The (Ti_Zr + Zr_Ti) defect complex in Zn$_{2}$ZrTiO$_{6}$ (space group No. 225) (charge: 0) was studied in ML-DFT-r2SCAN, where its energy to exchange two nearby atoms equals -0.27 eV.
cubic ScPt (111) on a tetragonal tin dioxide (100) substrate was studied in ML-r2SCAN+rVV10 (remark: this method failed a lab check), where its work of separation equals 3.24 J/m².
Within ML-DFT-r2SCAN, CaMg$_{3}$Ti$_{4}$O$_{12}$ (space group No. 2) is found to have a shear modulus of 90 GPa.
Within ML-DFT-r2SCAN, the (001) surface of CuAu (space group P4/mmm) is found to have a work function of 4.64 eV.
Within ML-DFT-r2SCAN, Na$_{3}$LuV$_{2}$O$_{8}$ (space group No. 14) is found to have a mean electron effective mass of 4.9 electron masses.
the interface of gallium phosphide with ZnS$_{1-x}$Te$_{x}$ (x = 0.1875), (110) orientation, at the in-plane lattice constant of Zn$_{0.875}$Mg$_{0.125}$Se was studied in ML-HSE06 + spin-orbit coupling (remark: this method failed a lab check), where its hole barrier from the first layer into the second equals 0.48 eV.
A (11$\bar{2}$4) slab of ThAlZn (space group No. 194) was studied in ML-DFT-r2SCAN, where its surface energy equals 1.36 J/m².
A dilute Mn impurity in Sn (space group No. 141) was studied in ML-DFT-r2SCAN, where its heat of solution from its element equals 0.54 eV.
Ca$_{2}$CuMo$_{6}$O$_{12}$ (space group No. 227) was studied in ML-PBEsol+U (remark: without LO-TO splitting), where its highest zone-center phonon frequency equals 652 cm⁻¹.
ScB2 on BeTe(001) was studied in ML-r2SCAN with HSE06 band edges (remark: this method failed a lab check), where its electron barrier equals 1.12 eV.
A neutral S vacancy in Ca2SiS4 (space group P21/m) (S-rich) was studied in ML-r2SCAN+rVV10, where its formation energy equals 2.86 eV.
A (001) slab of C$_{14}$O$_{41}$(O$_{2}$) (space group No. 2) was studied in an ML model of the study of adsorption in HSE06 (starting from r2SCAN's structures), where its adsorption energy of OH by HSE06 equals 2.09 eV.
Within an ML model of a dielectric-dependent hybrid + spin-orbit coupling, the interface of lanthanum scandate with potassium tantalate, (001) orientation, at the in-plane lattice constant of SrTiO$_{3}$ (remark: this method failed a lab check) is found to have an electron barrier from the first layer into the second of -2.68 eV.
Within ML-r2SCAN+rVV10, the thorium dioxide (110)–AgMg (110) interface (remark: this method failed a lab check) is found to have a work of separation of 1.09 J/m².
A (11$\bar{1}$) slab of FeGa$_{5}$(YO$_{3}$)$_{6}$ (space group No. 2) was studied in ML-BEEF-vdW, on RPBE's structures, where its adsorption energy of CO by BEEF-vdW equals -0.53 eV.
CuPdSi (space group No. 189) was studied in ML-PBEsol + spin-orbit coupling, where its resistivity at 300 K equals 21.9 μΩ cm.
Within ML-r2SCAN+rVV10, Cs3NbS4 (space group Pnma) (remark: without LO-TO splitting) is found to have a highest zone-center phonon frequency of 452 cm⁻¹.
cadmium (10$\bar{1}$0)/1L-MoSSe (S side down) was studied in ML-r2SCAN+rVV10, where its unrelaxed work of separation equals 0.47 J/m².
K$_{4}$SnSe$_{4}$ (space group No. 218) was studied in ML-r2SCAN+rVV10, where its predicted band gap equals 2.44 eV.
Within ML-r2SCAN with hybrid band edges, the amorphous Si$_{0.9}$Ca$_{0.1}$O$_{1.16}$N$_{0.5}$/silicon interface (remark: a learned potential made the glass; this method failed a lab check) is found to have an electron barrier of 2.36 eV.
Within ML-r2SCAN+rVV10, a (11$\bar{2}$3) slab of Al$_{2}$AsP (space group No. 160) is found to have an ionization potential of 5.65 eV.
Within ML-r2SCAN+rVV10, amorphous Sn$_{0.74}$Zr$_{0.26}$O$_{2}$ (remark: a learned potential made the glass) is found to have a formation energy of -2.23 eV/atom.
B on Si's site in Mg2Si2AsP3 (space group C2) was studied in ML-r2SCAN with HSE06 band edges (remark: further charges may be stable), where its transition level above valence band (0/-1) equals 0.28 eV.
Within ML-DFT-HSE06, interstitial S in CdS (space group F-43m) (remark: further charges may be stable) is found to have a transition level above valence band (+1/0) of 0.62 eV.
K$_{2}$Zn$_{2}$AsP (space group No. 187) was studied in ML-r2SCAN and r2SCAN+rVV10, where its static dielectric constant equals 11.5.
La2Mg3N4 (space group P3m1) was studied in ML-DFT-HSE06, where its predicted band gap equals 2.00 eV.
Ti14As21P3Pd2 (space group P-3) was studied in ML-r2SCAN+rVV10, from the Fermi surface, where its mean plasma frequency equals 2.17 eV.
A (001) slab of ScCu$_{2}$In$_{2}$ (space group No. 139) was studied in ML-DFT-r2SCAN, where its surface energy equals 1.02 J/m².
A (100) slab of MnAu$_{6}$Ga (space group No. 12) was studied in ML-DFT-r2SCAN, where its surface energy equals 0.95 J/m².
Within ML-r2SCAN+rVV10 with HSE06 band edges, tetragonal indium (110)/tetragonal Na$_{2}$HgO$_{2}$ (001) (remark: this method failed a lab check) is found to have an electron barrier of 0.81 eV.
Within ML-r2SCAN with hybrid band edges, the amorphous Zn$_{0.6}$Y$_{0.4}$O$_{0.73}$N$_{0.31}$/1L-MoSe$_{2}$ interface (remark: a learned potential made the glass; this method failed a lab check) is found to have an electron barrier of 1.28 eV.
amorphous Ta$_{0.42}$Al$_{0.42}$Hf$_{0.16}$O$_{2}$ was studied in ML-r2SCAN+rVV10 (remark: a learned potential made the glass), where its density equals 6.58 g/cm³.